Properties predicted by machine learning for real and hypothetical materials

According to ML-DFT-r2SCAN, a hexagonal NaYPt6Au2B2(0001) slab (space group P6/mmm) has a surface energy of 1.2 J/m2.

According to ML-r2SCAN+rVV10, rhombohedral CsPt2AuI2Br2 (space group R-3) has a mean electron mass of 0.8 m_e.

At the ML-DFT-r2SCAN level, a tetragonal LiAcNH(110) slab (space group P4/nmm) (from the bulk band edges) shows an ionization energy of 3.0 eV.

At the ML-DFT-r2SCAN level, amorphous B11Hf34Zr55 (remark: a learned potential made the glass) shows a density of 9.0 g/cm³.

At the ML-r2SCAN+rVV10 level, amorphous Hf0.74Ba0.16Al0.1O1.79 (remark: a learned potential made the glass) shows a density of 8.1 g/cm³.

According to ML-DFT-r2SCAN, amorphous In45Ga30Al25 oxide (remark: a learned potential made the glass) has a static dielectric constant of 13.

At the ML-DFT-r2SCAN level, orthorhombic Sr30NiPd2 (space group Pmn2_1) shows a shear modulus of 7 GPa.

According to ML-r2SCAN+rVV10, single-layer ZrS3 in contact with Zn(0001) has a unrelaxed work of separation of 0.4 J/m².